README: all listed values are machine-learned estimates of what the stated method would give and should not be cited as calculations or measurements. Some random noise has been added.

Result for a tantalum interstitial adjacent to a gold interstitial in diamond-cubic Ge (Fd-3m, #227), ML-estimated HSE06 hybrid DFT level, binding energy (positive if they attract) (between neutral defects): 1.05 eV.
Q: What is the ML-estimated r²SCAN+rVV10 separation energy per unit area (after relaxation, impurity kept on the side that minimizes the energy) for Tl(0001) on PtCoO₂(11-20) (delafossite type) with 1.12 ML of C trapped beneath the film (remark: this method has passed no lab check, and failed one on pairs that react)? A: 0.3 J m⁻².
ML-estimated r2SCAN meta-GGA puts the segregation energy (final minus initial energy as the dopant leaves the semiconductor interior for the best interface site) for the Ge_Si substitutional defect at the boundary between Si(110) and a film of CoSi (remark: an idealized interface) at about 0.1 eV.
Next is Pt(111) on Pt-terminated PtCoO₂(0001) (delafossite type) with 0.43 ML of N where the two meet (remark: not checked against measurements), where ML-estimated r2SCAN meta-GGA puts the relaxed separation work at 2.5 J m⁻².
